Properties predicted by machine learning for materials that may not exist (not simulated directly)

## LaCoB5O10 (#14)
ML-r2SCAN+U results
static relative permittivity: 9.7

## Sr3Mg2Cl10 (#41)
ML-r2SCAN and r2SCAN+rVV10 results
static relative permittivity: 9.5

## KLa3HfCu10Se12 (#63)
ML-r2SCAN and r2SCAN+rVV10 results
static relative permittivity: 14.6

## Ba2ZnTeO6 (#148)
ML-r2SCANh results
static relative permittivity: 17.2

## perovskite YCrO3
ML-PBEsol+U results
static relative permittivity: 16.9

## AlInSe6S3 (#196)
ML-r2SCAN meta-GGA results
static relative permittivity: 9.1

## Rb2Cd(SiO3)2 (#1)
ML-r2SCAN meta-GGA results
static relative permittivity: 6.8

## Li2MgHfO4 (#119)
ML-r2SCAN meta-GGA results
static relative permittivity: 32.2

## Li2Ca3Si3Pt2O14 (#2)
ML-r2SCAN meta-GGA results
static relative permittivity: 9.7

## Cs4Zn7Cd14Te7P2Se23 (#156)
ML-r2SCANh results
static relative permittivity: 10.1

## TiFeRhAl (#216)
ML-r2SCAN meta-GGA results
static relative permittivity: 53.8

## La2Hf2O7 (#62)
ML-r2SCAN meta-GGA results
static relative permittivity: 30.6

## Ba5Y8Zn4O21 (#3)
ML-r2SCAN meta-GGA results
static relative permittivity: 20.8

## ZnMn2S3 (#36)
ML-r2SCAN meta-GGA results
static relative permittivity: 8.2

## BiGa2AlO6 (#11)
ML-r2SCAN meta-GGA results
static relative permittivity: 19.1

## LaYWO6 (#156)
ML-r2SCAN meta-GGA results
static relative permittivity: 24.4

## BaAg2SnF8 (P2/m)
ML-r2SCAN meta-GGA results
static relative permittivity: 8.4

## AlAuF6 (#148)
ML-r2SCAN+U and HSE06 results
static relative permittivity: 5.11

## V2SnTeO6 (#146)
ML-r2SCAN meta-GGA results
static relative permittivity: 22.3

## SrBaF4 (I4/mcm)
ML-PBEsol+U results
static relative permittivity: 8.1

## BeGaAsS (#160)
ML-r2SCAN+rVV10 results
static relative permittivity: 9.7

## TaVO5 (#14)
ML-r2SCAN+U+rVV10 results
static relative permittivity: 33.4

## CsBa3HgPtO4F5 (#140)
ML-r2SCAN meta-GGA results
static relative permittivity: 13.8

## AcYO4 (R-3)
ML-r2SCAN meta-GGA results
static relative permittivity: 14.2

## LiGeBiTe2I2 (#33)
ML-r2SCAN and r2SCAN+rVV10 results
static relative permittivity: 35.8

## Si11As4 (#216)
ML-r2SCAN+rVV10 results
static relative permittivity: 12.2

## LiInTe2 (#33)
ML-r2SCANh results
static relative permittivity: 8.5

## LaSb3O9 (#11)
ML-r2SCAN+D4 results
static relative permittivity: 13.5

## H3I4ClO12 (#161)
ML-r2SCAN meta-GGA results
static relative permittivity: 11.0

## Na2GeO3 (#15)
ML-r2SCAN meta-GGA results
static relative permittivity: 6.6

## LaNiNpO6 (#166)
ML-r2SCAN+U and HSE06 results
static relative permittivity: 17.9

## Mg3AuF12 (P42/mcm)
ML-PBEsol+U results
static relative permittivity: 5.94